Estimated by a model fitted to DFT

{"compound": "IrO₂(100)/cubic LaAlO₃(110)", "method": "surrogate r2SCAN+rVV10", "remark": "this method failed a lab check: work of separation", "work per unit area to separate the interface into two free surfaces [J/m2]": 3.24}
{"compound": "P-3m1 Sm2O2Se(01-11) on P-4m2 AlInP2(100) [zincblende (110)]", "method": "surrogate r2SCAN+rVV10", "work per unit area to separate the interface into two free surfaces [J/m2]": 0.89}
{"compound": "Ti₅Al₂C₃(0001)/TiO₂(101) (P4₂/mnm)", "method": "surrogate r2SCAN+rVV10", "remark": "this method failed a lab check: work of separation", "work per unit area to separate the interface into two free surfaces [J/m2]": 3.46}
{"compound": "Fm-3m Pd(100) on P63/mmc InGaO3(0001)", "method": "surrogate r2SCAN+rVV10", "remark": "this method failed a lab check: work of separation", "work per unit area to separate the interface into two free surfaces [J/m2]": 1.31}
{"compound": "Ba₂Nb₅O₉(001)/PrScO₃(101)", "method": "surrogate r2SCAN+rVV10", "remark": "this method failed a lab check: work of separation", "work per unit area to separate the interface into two free surfaces [J/m2]": 1.95}
{"compound": "Fm-3m Pt(100) on P4/mmm NbIr(110)", "method": "surrogate r2SCAN+rVV10", "work per unit area to separate the interface into two free surfaces [J/m2]": 6.72}
{"compound": "P4132 Nb3Al2C(100) on Cmmm Nb5B6(010)", "method": "surrogate r2SCAN+rVV10", "work per unit area to separate the interface into two free surfaces [J/m2]": 5.17}
{"compound": "ZnGeN₂(100)/cubic ZrO₂(111)", "method": "surrogate r2SCAN+rVV10", "work per unit area to separate the interface into two free surfaces [J/m2]": 1.68}
{"compound": "Zr₅Te₄(100)/Ru₂Si(001)", "method": "surrogate r2SCAN+rVV10", "work per unit area to separate the interface into two free surfaces [J/m2]": 2.89}
{"compound": "YPt₃(110)/VH₂(111)", "method": "surrogate r2SCAN+rVV10", "work per unit area to separate the interface into two free surfaces [J/m2]": 3.07}
{"compound": "Ir(100)/Ru(0001)", "method": "surrogate r2SCAN+rVV10", "work per unit area to separate the interface into two free surfaces [J/m2]": 5.82}
{"compound": "cubic La₂O₃(110)/rhombohedral BaTiO₃(11-20)", "method": "surrogate r2SCAN+rVV10", "work per unit area to separate the interface into two free surfaces [J/m2]": 1.72}
{"compound": "Ag(110)/Th₃P₄(110)", "method": "surrogate r2SCAN+rVV10", "remark": "this method failed a lab check: work of separation", "work per unit area to separate the interface into two free surfaces [J/m2]": 1.52}
{"compound": "Ag(111)/ZnP₂(001)", "method": "surrogate r2SCAN+rVV10", "remark": "this method failed a lab check: work of separation", "work per unit area to separate the interface into two free surfaces [J/m2]": 1.14}
{"compound": "Ta₅B₆(010)/ZrPtGe(001)", "method": "surrogate r2SCAN+rVV10", "work per unit area to separate the interface into two free surfaces [J/m2]": 3.86}
{"compound": "OsAl₂(001)/NdOCl(001)", "method": "surrogate r2SCAN+rVV10", "work per unit area to separate the interface into two free surfaces [J/m2]": 0.4}
{"compound": "YRh₂(110)/Ta₃N₅(001)", "method": "surrogate r2SCAN+rVV10", "remark": "this method failed a lab check: work of separation", "work per unit area to separate the interface into two free surfaces [J/m2]": 2.61}
{"compound": "Fm-3m ThN(100) on I41/a SrWO4(112)", "method": "surrogate r2SCAN+rVV10", "remark": "this method failed a lab check: work of separation", "work per unit area to separate the interface into two free surfaces [J/m2]": 1.56}
{"compound": "hexagonal Co(10-10)/CuAl(10-1)", "method": "surrogate r2SCAN+rVV10", "work per unit area to separate the interface into two free surfaces [J/m2]": 3.92}
{"compound": "P213 PtAl(110) on Pm-3m BaMoO3(110)", "method": "surrogate r2SCAN+rVV10", "work per unit area to separate the interface into two free surfaces [J/m2]": 1.64}
{"compound": "Co₃O₄(110)/BaSrTi₂O₆(100) [perovskite (110)]", "method": "surrogate r2SCAN+rVV10", "work per unit area to separate the interface into two free surfaces [J/m2]": 2.41}
{"compound": "TbN(100)/CdBr₂(0001)", "method": "surrogate r2SCAN+rVV10", "work per unit area to separate the interface into two free surfaces [J/m2]": 0.42}
{"compound": "C2/m Ni3Sn4(20-1) on P-3m1 HfS2(0001)", "method": "surrogate r2SCAN+rVV10", "remark": "this method failed a lab check: work of separation", "work per unit area to separate the interface into two free surfaces [J/m2]": 0.54}
{"compound": "CuTe(001)/Ti₃AlC₂(0001)", "method": "surrogate r2SCAN+rVV10", "work per unit area to separate the interface into two free surfaces [J/m2]": 2.39}
{"compound": "Fd-3m YIr2(100) on P4/mmm NbRu(111)", "method": "surrogate r2SCAN+rVV10", "work per unit area to separate the interface into two free surfaces [J/m2]": 4.63}
{"compound": "AuZn(111)/RuP₂(010)", "method": "surrogate r2SCAN+rVV10", "remark": "this method failed a lab check: work of separation", "work per unit area to separate the interface into two free surfaces [J/m2]": 1.82}
{"compound": "Imm2 Cu2GeTe3(010) on Pnma NiSi(111)", "method": "surrogate r2SCAN+rVV10", "work per unit area to separate the interface into two free surfaces [J/m2]": 1.65}
{"compound": "ScB₁₂(111)/Te₂O₅(001)", "method": "surrogate r2SCAN+rVV10", "remark": "this method failed a lab check: work of separation", "work per unit area to separate the interface into two free surfaces [J/m2]": 3.19}
{"compound": "Ir₃Ge₇(110)/AlInAs₂(100) [zincblende (110)]", "method": "surrogate r2SCAN+rVV10", "remark": "this method failed a lab check: work of separation", "work per unit area to separate the interface into two free surfaces [J/m2]": 1.8}
{"compound": "Y₃Ge₅(010)/Sr(0001)", "method": "surrogate r2SCAN+rVV10", "work per unit area to separate the interface into two free surfaces [J/m2]": 1.5}
{"compound": "P63/mmc MoSe2(0001) on Fm-3m Mg2Sn(111)", "method": "surrogate r2SCAN+rVV10", "work per unit area to separate the interface into two free surfaces [J/m2]": 0.47}
{"compound": "Au(100)/PrB₆(111)", "method": "surrogate r2SCAN+rVV10", "work per unit area to separate the interface into two free surfaces [J/m2]": 1.84}